At the ML-r²SCAN level, the neutral sulfur vacancy in Eu2Ta4WMoS12 [Amm2, no. 38] (in the sulfur-rich limit) shows a formation energy E_f of 3.55 eV. According to ML-r²SCAN, the neutral magnesium vacancy in MgSiP2 [P2_1/c, no. 14] (in the magnesium-rich limit) has a formation energy E_f of 3.97 eV. At the ML-HSE06 level, the neutral oxygen vacancy in scheelite-type PrAsO4 (in the oxygen-rich limit) shows a formation energy E_f of 2.81 eV. At the ML-r²SCAN level, the neutral barium vacancy in BaIn2 [P6_3/mmc, no. 194] (in the barium-rich limit) shows a formation energy E_f of 2.10 eV. According to ML-r²SCAN, the neutral barium vacancy in Ba6GaN5 [P6_3/mcm, no. 193] (in the barium-rich limit) has a formation energy E_f of 3.06 eV. According to ML-r2SCAN+rVV10, the neutral zinc vacancy in AgLiZnSiTe4 [I-4, no. 82] (in the zinc-rich limit) has a formation energy E_f of 2.14 eV. At the ML-r²SCAN level, the neutral oxygen vacancy in Bi5Ir2O12 [C2/m, no. 12] (in the oxygen-rich limit) shows a formation energy E_f of 1.59 eV. At the ML-r²SCAN level, the neutral nickel vacancy in BaNi2Al4 [P2_1/m, no. 11] (in the nickel-rich limit) shows a formation energy E_f of 1.44 eV. According to ML-r²SCAN, the neutral indium vacancy in Pm2InS [Cmcm, no. 63] (in the indium-rich limit) has a formation energy E_f of 2.26 eV. At the ML-r2SCAN+rVV10 level, the neutral sulfur vacancy in Tl3Pb2US6 [C2/m, no. 12] (in the sulfur-rich limit) shows a formation energy E_f of 2.66 eV. At the ML-r²SCAN level, the neutral sulfur vacancy in NaFe4S8 [R-3m, no. 166] (in the sulfur-rich limit) shows a formation energy E_f of 0.88 eV. At the ML-r²SCAN level, the neutral selenium vacancy in AgBiGeSe4 [I-4, no. 82] (in the selenium-rich limit) shows a formation energy E_f of 1.30 eV.